Rough figures, taken from calculations and perturbed at random.

The energy relative to the main interface site (in place of Ge, in the interior of Ge) for substitutional As on Ge or Si sites at the Si0.5Ge0.5/Ge(001) interface (areal density 1.55 × 10¹⁴ cm⁻²) (remark: the alloy is an ordered stand-in), according to approximate r2SCAN, is 0.16 eV.
[approximate r2SCAN] The energy relative to the main interface site (in place of Ge, in the second atomic layer of Si0.5Ge0.5) for In in place of Ge or Si at the interface of Si0.5Ge0.5 on Si(110) (1.19×10¹⁴ per cm²) (remark: the alloy is an ordered stand-in) is 0.0 eV.
When P_As at the AlAs/GaAs(001) interface (areal density 1.56 × 10¹⁴ cm⁻²) is treated with approximate HSE06, the energy relative to the main interface site (in place of As, in the second atomic layer of AlAs) is 0.0 eV.
In this work, the energy relative to the main interface site (in place of Si, in the second atomic layer of Si) for boron occupying the silicon site at the interface of GaP grown on (001)-oriented silicon (areal density 1.69 × 10¹⁴ cm⁻²) at the approximate r2SCAN level is about -0.03 eV.
Method: approximate r2SCAN; property: energy relative to the main interface site (in place of Ga, in the interior of In0.5Ga0.5As); structure: a substitutional Zn impurity (Ga or In site) at the In0.5Ga0.5As/InP(001) interface (areal density 1.43 × 10¹⁴ cm⁻²); value: -0.06 eV.
For Sn in place of Ge or Si at the interface of Ge on Si(110) (1.59×10¹⁴ per cm²), the energy relative to the main interface site (in place of Ge, in the second atomic layer of Ge) at the approximate r2SCAN level of theory is about -0.03 eV.
The energy relative to the main interface site (in place of Si, in the fifth atomic layer of Si) obtained with approximate r2SCAN for S_Ge or S_Si at the Si0.5Ge0.5/Si(110) interface (areal density 1.19 × 10¹⁴ cm⁻²) (remark: the alloy is an ordered stand-in) is about 0.16 eV.
Estimated energy relative to the main interface site (as an interstitial, in the interior of GaAs) for interstitial F at the GaAs/Ge(110) interface (areal density 1.46 × 10¹⁴ cm⁻²) (approximate HSE06): about 0.2 eV.
The approximate r2SCAN data give the energy relative to the main interface site (in place of N, in the second atomic layer of GaN) for O in place of N at the interface of In0.25Ga0.75N on GaN(0001) (2.85×10¹⁴ per cm²) as 0.3 eV.
Note that the approximate r2SCAN energy relative to the main interface site (in place of Ge, in the second atomic layer of Si0.5Ge0.5) for In_Ge or In_Si at the Si0.5Ge0.5/Si(001) interface (areal density 1.69 × 10¹⁴ cm⁻²) (remark: the alloy is an ordered stand-in) is about 0.00 eV.
When a substitutional Al impurity (Ga or In site) at the In0.25Ga0.75N/GaN(0001) interface (areal density 2.85 × 10¹⁴ cm⁻²) is treated with approximate HSE06, the energy relative to the main interface site (in place of Ga, in the interior of GaN) is about 0.04 eV.
The table lists the approximate r2SCAN energy relative to the main interface site (in place of Si, in the second atomic layer of Si) for N in place of Ge or Si at the interface of Si0.75Ge0.25 on Si(001) (1.69×10¹⁴ per cm²) (remark: another sort of site lies lower; the alloy is an ordered stand-in; a nearly equal site gives another shift) as about 0.09 eV.
The table lists the approximate HSE06 energy relative to the main interface site (in place of Ga, in the second atomic layer of In0.5Ga0.5As) for a substitutional Mn impurity (Ga or In site) at the In0.5Ga0.5As/InP(001) interface (areal density 1.43 × 10¹⁴ cm⁻²) as about 0.0 eV.
In this work, the energy relative to the main interface site (in place of Ge, in the second atomic layer of Si0.5Ge0.5) for Pb_Ge or Pb_Si at the Si0.5Ge0.5/Si(001) interface (areal density 1.69 × 10¹⁴ cm⁻²) (remark: the alloy is an ordered stand-in) at the approximate HSE06 level is 0.01 eV.
Going by approximate r2SCAN, the energy relative to the main interface site (in place of Ge, in the first atomic layer of Ge) for Sb replacing Ge or Si at the interface between Ge and the Si(110) substrate (areal density 1.59 × 10¹⁴ cm⁻²) should be 0.05 eV.
With approximate HSE06, the energy relative to the main interface site (in place of Ge, in the interior of Ge) for substitutional Sn on Ge or Si sites at the Si0.5Ge0.5/Ge(001) interface (areal density 1.55 × 10¹⁴ cm⁻²) (remark: the alloy is an ordered stand-in) is -0.04 eV.
